Learned estimates of DFT results for known or invented materials (not simulated directly):

Q: What does ML-r2SCAN give for a neutral V vacancy in VIrSn (space group Pnma) (V-rich)?
A: The E_f is 1.61 eV.